{"compound": "Zr", "space_group": "P6/mmm", "system": "dilute Co solute", "method": "ML-r2SCAN meta-GGA", "heat of solution from its element [eV]": 0.89}
{"compound": "Ca3ZnMnO6", "space_group": "No. 167", "system": "at T = 300 K", "method": "ML-r2SCAN+U", "isotopically pure lattice thermal conductivity [W/(m K)]": 3.7}
{"compound": "BaZrV2O8(01-11) slab", "space_group": "No. 164", "method": "an ML model of the study of adsorption in HSE06 (starting from r2SCAN's structures)", "adsorption energy of H2O by HSE06 [eV]": -0.81}
{"compound": "Dy2MnGa6(110) slab", "space_group": "No. 225", "method": "ML-r2SCAN meta-GGA", "work function [eV]": 4.19}
{"compound": "MnIr3", "space_group": "P63/mmc", "method": "ML-r2SCAN+rVV10", "bulk modulus [GPa]": 292}
{"compound": "Sr0.5Pb0.5SnO3/La0.5Bi0.5ScO3 on LaLuO3(001)", "method": "an ML model of a dielectric-dependent hybrid+SOC", "remark": "this method failed a lab check", "hole barrier from the first layer into the second [eV]": -0.18}
{"compound": "HoMgCo4(211) slab", "space_group": "No. 216", "method": "ML-r2SCAN meta-GGA", "surface energy [J/m2]": 1.82}
{"compound": "NaGeB6", "space_group": "No. 2", "method": "ML-r2SCAN meta-GGA", "formation energy [eV/atom]": -0.09}